Surrogate-model predictions

Compound & Method & Remark & Work of separation [J/m²] \\
\hline
tetragonal CuMnAs (100)/cubic BaF$_2$ (111) & ML-estimated r²SCAN+rVV10 & this method failed a lab check: work of separation & 0.77 \\
hcp Os (10-10)/cubic TaC (100) & ML-estimated r²SCAN+rVV10 & - & 3.85 \\
fcc Pt (110)/cubic Na$_2$S (110) & ML-estimated r²SCAN+rVV10 & this method failed a lab check: work of separation & 1.59 \\
P6/mmm CoSn(10-10) on Fm-3m Cu(100) & ML-estimated r²SCAN+rVV10 & - & 2.95 \\